Estimates, from a fitted model

Columns: ML-estimated modulus of rigidity [GPa]; ML-estimated Debye temperature [K]
Sc0.79Nb0.21Pt2 = 87, 283
NiCuCr = 71, 407